{"formula": "Sr₂CuMnO₃Se", "sg": "P4/nmm", "xc": "ML-DFT (r2SCAN)", "net moment [μB/atom]": 0.397}